As1 Ga2 S1 Se2 Y1 (Cm) was studied in ML-r²SCAN+rVV10, where its κ<sub>L</sub>,min equals 0.57 W/(m K).
Zn3Ir11RuPt6 (C2/m) was studied in ML-DFT-r2SCAN (remark: probably metallic, and in good metals electrons carry most of the heat), where its κ<sub>L</sub>,min equals 1.0 W/(m K).
Within ML-DFT-r2SCAN, Al3ZrN3 (I-43m) (remark: probably metallic, and in good metals electrons carry most of the heat) is found to have a κ<sub>L</sub>,min of 1.9 W/(m K).
the Ca-Ni-Zn compound Ca<sub>3</sub>Ni<sub>2</sub>Zn<sub>4</sub> (C2/m) was studied in ML-DFT-r2SCAN (remark: probably metallic, and in good metals electrons carry most of the heat), where its κ<sub>L</sub>,min equals 0.63 W/(m K).
AcPuMg4Bi4 (P-3m1) was studied in ML-r²SCAN+rVV10, where its κ<sub>L</sub>,min equals 0.38 W/(m K).
Within ML-DFT-r2SCAN, Au2 Ge2 In2 La1 Y1 (P31m) (remark: probably metallic, and in good metals electrons carry most of the heat) is found to have a κ<sub>L</sub>,min of 0.52 W/(m K).
Within ML-DFT-r2SCAN, platinum gold germanide (Pt<sub>5</sub>AuGe) (Pm) (remark: probably metallic, and in good metals electrons carry most of the heat) is found to have a κ<sub>L</sub>,min of 0.60 W/(m K).
Within ML-DFT-r2SCAN, the Fe-Co-Rh compound Fe<sub>6</sub>Co<sub>5</sub>Rh (Immm) (remark: probably metallic, and in good metals electrons carry most of the heat) is found to have a κ<sub>L</sub>,min of 1.4 W/(m K).
Within ML-DFT-r2SCAN, Ca1 Ru1 Sb2 Te6 (C2/m) is found to have a κ<sub>L</sub>,min of 0.33 W/(m K).
Co2 O4 S3 Sn1 Zn1 (P1) was studied in ML-DFT-r2SCAN, where its κ<sub>L</sub>,min equals 0.9 W/(m K).
lanthanum platinum germanide (La<sub>2</sub>Pt<sub>2</sub>Ge) (Immm) was studied in ML-DFT-r2SCAN (remark: probably metallic, and in good metals electrons carry most of the heat), where its κ<sub>L</sub>,min equals 0.49 W/(m K).
Within ML-DFT-r2SCAN, lanthanum gallium bromide (La<sub>4</sub>Ga<sub>5</sub>Br<sub>2</sub>) (P3m1) (remark: probably metallic, and in good metals electrons carry most of the heat) is found to have a κ<sub>L</sub>,min of 0.57 W/(m K).
Within ML-r²SCAN+rVV10, Ge7 Mn4 Se4 Ti1 (C2/m) (remark: probably metallic, and in good metals electrons carry most of the heat) is found to have a κ<sub>L</sub>,min of 0.79 W/(m K).
Within ML-DFT-r2SCAN, Sc4Ru7Si6 (Im-3m) (remark: probably metallic, and in good metals electrons carry most of the heat) is found to have a κ<sub>L</sub>,min of 1.3 W/(m K).
Within ML-DFT-r2SCAN, La2AgZn7 (P-4m2) (remark: probably metallic, and in good metals electrons carry most of the heat) is found to have a κ<sub>L</sub>,min of 0.56 W/(m K).
Within ML-DFT-r2SCAN, lanthanum scandium chromium germanide (LaScCrGe<sub>4</sub>) (P3<sub>1</sub>21) (remark: probably metallic, and in good metals electrons carry most of the heat) is found to have a κ<sub>L</sub>,min of 0.78 W/(m K).